Mg3O6PtZn sample notes — ML-estimated Debye temperature should be 432 K.
The ML-estimated θ_D of Sn2GeS4, for what it's worth, is 230 K.